Machine-learning estimates, not calculations

At the ML-predicted r2SCAN+rVV10 level, HfRu(100) covered by TiH₂(101) shows an interface separation energy of 3.56 J/m^2.

According to ML-predicted r2SCAN+rVV10, Zr₂Ni(110) covered by ErMg(111) has an interface separation energy of 3.46 J/m^2.

According to ML-predicted r2SCAN+rVV10, Cs₂PtCl₆(111) covered by ZrTe₂(0001) (remark: this method failed a lab check: work of separation) has an interface separation energy of 0.19 J/m^2.

At the ML-predicted r2SCAN+rVV10 level, AlInN₂(010) [wurtzite (10-10)] covered by NaErS₂(101̄4) shows an interface separation energy of 0.98 J/m^2.